Output of a DFT surrogate for materials that may not exist (not first-principles results)

Task: estimate the ML-r2SCAN meta-GGA result for a RhIn contact on H-terminated diamond(110).
Answer: interface energy per unit area 0.10 J/m^2